Output of a DFT surrogate for materials that may not exist (not calculations)

[ML-r2SCAN+rVV10] Rb₂BaPa₂S₇ (rubidium barium protactinium sulfide) (I4/mmm): enthalpy of formation = -1.92 eV/atom
[ML-r2SCAN+rVV10] Be(0001)/NiSi(111) (MnP type) stack (remark: this method failed a lab check): ideal work of separation (W_sep) = 2.82 J/m2